{"formula": "HfKAs₃O₁₀", "sg": "C2/m", "xc": "ML-r2SCAN meta-GGA", "remark": "without LO-TO splitting", "top zone-centre optical mode [cm⁻¹]": 1016}
{"formula": "SnCrSe₃", "sg": "P2₁/m", "xc": "ML-r2SCAN+rVV10", "remark": "without LO-TO splitting", "top zone-centre optical mode [cm⁻¹]": 261}